ML estimates for real and hypothetical materials:

ML-r2SCAN+rVV10 gives SeTa4Te8 (space group R-3m) a predicted band-gap energy (incl. SOC) of 0.0 eV. ML-r²SCAN gives AlAuCa2 (space group Amm2) an atomisation energy per atom of 3.3 eV/atom. ML-r2SCAN+rVV10 gives SnAg5Se2 (space group I4/mmm) a ħω of the lowest plasmon of 12 eV. ML-r2SCAN+rVV10 predicts that C8H7KS2 (space group Cc) has an energy distance from the lowest conduction band to the next of 0.0 eV.